Properties predicted by machine learning for possibly hypothetical materials (not first-principles results):

Compound & Symmetry & Theory & Remark & Result \\
\hline
SiO$_2$/HfO$_2$ (amorphous, oxide dipole layer with Ti/La = 75/25) & - & ML-r²SCAN & a learned potential made the glass; this method failed a lab check; the HfO2 is largely crystalline & threshold shift -0.219 V \\
Ba$_2$NbAl$_{24}$Sn & I4/mmm & ML-r²SCAN & - & predicted band gap 0.00 eV \\